Surrogate-model predictions

Calculations on Pnma SrZrO3(001) on R-3c TeO3(01-12) with ML-estimated r2SCAN+rVV10 yield a work of separation of 2.8 J m-2.

Calculations on the P-6m2 MoP(0001)/Pm-3m CuAu3(100) interface with ML-estimated r2SCAN+rVV10 yield a work of separation of 4 J m-2.